Estimates, from a fitted model

Table. ML-estimated fundamental gap [eV].
Sr2ZnTe3, 2.10
Sr1.88Ta14.97Nb0.03O32, 0.23
SrNiBiClO3, 2.39
In0.06Ga0.94N, 3.03
Rb2AgBiBr5.6Cl0.4, 2.19
TaMo4Sb2F16, 1.83
KNd2Cu0.8Ag0.2S4, 1.91
Ce15Al8N25, 2.76
Mg33Ge16O64 (P1), 6.05
TlZnGa2Ag3Se6, 1.76
Ta2Zn4O9, 4.26
rubidium tetrachloropalladate, 1.94
CrOCl0.97I0.03, 2.45
LaTlSnSe4 (Pbca, #61), 1.42
CuSiB6, 1.82
SiH4OF, 7.81
H1.98F0.02, 13.90
Sn0.55Ge0.45Se, 0.96
PdSe1.86Te0.14, 0.65
Bi2Te0.99S2.01, 0.33
Sr0.99Eu0.01Au4O7, 1.78
PrB5RuO11, 2.61
Ba0.999Ca0.001ClI, 5.93
SmW24O39, 0.64
NbAg2Ge2S8 (Pnma), 1.71
Li2ZnGeS0.4Se3.6, 2.17
AgSiRhS4, 1.73
Cs0.4Rb0.6MnAs (P4/nmm, #129), 1.07
Cd0.86Mn0.14Te, 1.74
SrAsClO2, 4.08
BaCu1.98Ag0.02SnSe4, 1.62
Zn0.27Ga0.7P0.73S0.3, 2.34